Within ML-r2SCAN, Ca6GaIn2 (P42/mnm) is found to have a perceptual lightness L* of 83.7. Hf2Pu (P6/mmm) was studied in ML-r2SCAN, where its largest spin magnetic moment in an atom-centered sphere equals 4.76 Bohr magnetons. Within ML-r2SCAN, AlNZr3 (Cmcm) is found to have a Young's modulus of 236 GPa. CdInGaO4 (Cmcm) was studied in ML-r2SCAN with spin–orbit coupling, where its valence-band spin splitting equals 0.00 meV.